NaF [Fm-3m], (111) surface, from the bulk band edges by ML-HSE06 → ionization potential (IP) 8.7 eV
SnP2N4(100) slab [Cmm2], from the bulk band edges by ML-r2SCAN → ionization potential (IP) 5.8 eV
CuPdF4(001) slab [P-1], from the bulk band edges by ML-r2SCAN → ionization potential (IP) 6.8 eV
Cd2AlAsS2(010) slab [Pmn21], from the bulk band edges by ML-HSE06 → ionization potential (IP) 5.8 eV